Formula	Space group	Theory	Remark	Result
CuZrSbO5	P21/c	ML-r²SCAN+rVV10	-	effective hole mass 8.0 m₀
YNi3 on InAlAs2(001)	-	ML-r²SCAN with HSE06 band edges	this method failed a lab check	Schottky barrier height for electrons 0.20 eV
NbPt	R-3m	ML-DFT (r2SCAN)	-	resistivity ρ at 300 K 36.7 μΩ-cm
MgAu on c-BN(110)	-	ML-r²SCAN with HSE06 band edges	this method failed a lab check	Schottky barrier height for electrons 2.05 eV